Crystal & Space group & Theory & Transverse sound speed [km/s] \\
\hline
KSi4As4HO19 & P-1 & ML-r²SCAN & 3.27 \\
V2Rh9Ir & P4/mmm & ML-r²SCAN & 3.61 \\
La6Mg23Ge & Fm-3m & ML-r²SCAN & 2.74 \\
WGeZn & P4/nmm & ML-r²SCAN & 2.77 \\
Cs2CdFeC6Bi6 & Fm-3m & ML-r²SCAN & 1.89 \\
Ni4LaPrSi2 & P-6m2 & ML-r²SCAN & 2.34 \\
Ag2ZrF8 & P-3m1 & ML-r²SCAN & 2.05 \\
EuLiSb & Pnma & ML-r2SCAN+rVV10 & 2.22 \\
Mo2NaO5 & P-1 & ML-r²SCAN & 3.26 \\
GaCr3Ca & P21/m & ML-r²SCAN & 3.02 \\
Mn4ZnSiO2 & P-6m2 & ML-r²SCAN & 3.01 \\
Mg2YLa9 & P4/mmm & ML-r²SCAN & 1.78 \\
IrSr3Y2 & R-3m & ML-r²SCAN & 1.69 \\
BiSnInBa & Pmmm & ML-r2SCAN+rVV10 & 1.68 \\
ordered PdIn0.5Al0.5 & P4/nmm & ML-r²SCAN & 2.22 \\
Sb2NbGa7 & P4mm & ML-r²SCAN & 2.49 \\
FeGa2Nb3Ti4C6 & P63/mmc & ML-r²SCAN & 4.66 \\
LuO2H2Cl & P21/m & ML-r2SCAN+rVV10 & 2.44 \\
AlCu4Ag4Ge3 & Pmmn & ML-r²SCAN & 1.82 \\
GaPtIr2Mn4 & Imm2 & ML-r²SCAN & 2.52 \\
Co2LaP & Cmcm & ML-r²SCAN & 2.98 \\
LuY35Mo6O72 & P1 & ML-r²SCAN & 3.54 \\
Pt4W & I4/m & ML-r²SCAN & 2.34 \\
Al5AgTi4 & P4/mmm & ML-r²SCAN & 3.93 \\
Sn4Mo3La2 & Pnma & ML-r²SCAN & 2.58 \\
In3Al6La5Sr10 & C2/m & ML-r²SCAN & 2.04 \\
NiPdSrGe2 & P4/nmm & ML-r²SCAN & 2.43 \\
Sn2PtLa2 & C2/m & ML-r²SCAN & 1.96 \\
YLa5Te6 & I41/amd & ML-r²SCAN & 1.92 \\
Ag6La4CaS10 & P-1 & ML-r²SCAN & 2.16 \\
SnNi3Y8F32 & C2/m & ML-r2SCAN+U & 3.08 \\
AlSr4Si3 & Pmm2 & ML-r²SCAN & 3.12 \\